rhombohedral SrLa2Ge3 (space group #160) was studied in ML-r²SCAN, where its spectral reflectance R(λ) at 450 nm equals 45.4 %.
Ca2Ru2Al (space group Immm) was studied in ML-r²SCAN, where its spectral reflectance R(λ) at 450 nm equals 52.2 %.